Estimates from a network trained on simulations for materials that may not exist (not first-principles results)

We ran ML-r2SCAN meta-GGA on Ba3Rh2Ga4 [F-43m] and found that its product of resistivity and mean free path is 25.2 ×10⁻¹⁶ Ω m².

We ran ML-r2SCAN meta-GGA on Ag<sub>3</sub>SF<sub>8</sub> [C222] and found that its product of resistivity and mean free path is 120 ×10⁻¹⁶ Ω m².

We ran ML-r2SCAN meta-GGA on Ag3Ba [Imm2] and found that its product of resistivity and mean free path is 20.8 ×10⁻¹⁶ Ω m².

When Cu4AuP [C2/c] is calculated with ML-r2SCAN meta-GGA, the product of resistivity and mean free path is 16.2 ×10⁻¹⁶ Ω m².

When YV5Co3 [R-3m] is calculated with ML-r2SCAN meta-GGA, the product of resistivity and mean free path is 19.3 ×10⁻¹⁶ Ω m².

We ran ML-r2SCAN meta-GGA on Au<sub>4</sub>Ag<sub>4</sub>Ca [I4/mmm] and found that its product of resistivity and mean free path is 13.2 ×10⁻¹⁶ Ω m².

When Pd<sub>10</sub>Sn<sub>2</sub>Ca<sub>3</sub>Sr [Pmma] is calculated with ML-r2SCAN meta-GGA, the product of resistivity and mean free path is 28.0 ×10⁻¹⁶ Ω m².

When Sn<sub>4</sub>Zn<sub>3</sub>CuPt<sub>2</sub> [P-4m2] is calculated with ML-r2SCAN meta-GGA, the product of resistivity and mean free path is 12.5 ×10⁻¹⁶ Ω m².